# Properties predicted by machine learning for real and hypothetical materials (not calculations)

SnBaRb2 (Pm, no. 6) / ML-HSE / electronic permittivity: 9.1
calcium magnesium oxide (CaMgO2) (P-4, no. 81) / ML-HSE / electronic permittivity: 2.81
YAg3PdO4 (C2/m, no. 12) / ML-HSE / electronic permittivity: 5.85
Cs2PtSe12 (P2_13, no. 198) / ML-r²SCAN / electronic permittivity by r2SCAN: 6.79
Rb2Ba9Bi3Br11F22 (Cc, no. 9) / ML-HSE / electronic permittivity: 3.12
Be3BPON4 (P2_1, no. 4) / ML-HSE / electronic permittivity: 3.98
magnesium indium telluride (MgIn2Te4) (I-4, no. 82) / ML-HSE / electronic permittivity: 7.27
La2BiRhO6 (P2_1/c, no. 14) / ML-r²SCAN / electronic permittivity by r2SCAN: 6.74
BaTiTe2O7 (Ama2) / ML-HSE / electronic permittivity: 4.25
AgSeO3 (P2_1/c, no. 14) / ML-r²SCAN / electronic permittivity: 3.99
Ba2HgSe3 (Cc, no. 9) / ML-r²SCAN / electronic permittivity by r2SCAN: 6.30
aluminum titanate (Al2TiO5) (Pnnm, no. 58) / ML-HSE / electronic permittivity: 3.44
rubidium sesquioxide (Rb2O3) (Cmc2_1, no. 36) / ML-r²SCAN and r²SCAN+rVV10 / electronic permittivity: 2.57
tellurium trioxide (TeO3) (P-1, no. 2) / ML-r²SCAN / electronic permittivity: 4.00
HgInAlTe4 (P2_1, no. 4) / ML-r²SCAN and r²SCAN+rVV10 / electronic permittivity: 8.8
double perovskite barium gadolinium tantalate (I4/m, no. 87) / ML-HSE / electronic permittivity: 4.09
LuNdO3 (P6_3/mmc, no. 194) / ML-HSE / electronic permittivity: 3.76
Tm3Sc2PS9 (Pmma, no. 51) / ML-HSE / electronic permittivity: 6.76
Na2Pb(SeO4)2 (R-3m, no. 166) / ML-r²SCAN / electronic permittivity by r2SCAN: 3.20
RbH2PO3S (Cm, no. 8) / ML-r²SCAN / electronic permittivity: 2.61
NaBaInMoO6 (F-43m, no. 216) / ML-r²SCAN / electronic permittivity: 4.79
Mn2PoO6 (P-3m1, no. 164) / ML-r²SCANh / electronic permittivity: 7.94
Sr2Fe2SSe2F2 (Cmc2_1, no. 36) / ML-HSE / electronic permittivity: 4.98
MgIn2SnSe6 (R3, no. 146) / ML-HSE / electronic permittivity: 8.5